Neural-network predictions (not calculations)

1. Zn2Cu3O5 [I4/mmm, #139]: ML-DFT-r2SCAN predicted VBM–CBM gap 0.1 eV
2. As2O3 [Fdd2, #43]: ML-DFT-r2SCAN Tr(κL)/3 of the isotopically pure material at 300 K (BTE, r2SCAN functional) 1.6 W/mK